Surrogate-model predictions

According to surrogate HSE06, the Si_O-Coᵢ complex in HfZrO₄ (HZO) (space group Pc, No. 7) (an ordered alloy) (remark: shallow levels aren't counted) has a charge-state transition level (8+/7+) under the CBM of 3.82 eV. According to estimated HSE06, the P_Ge-Crᵢ complex in zinc blende SiGe (an ordered alloy) has a binding energy Eb ((P_Ge–Crᵢ)• from P_Ge• + Crᵢ×, > 0 is attractive) of 0.26 eV.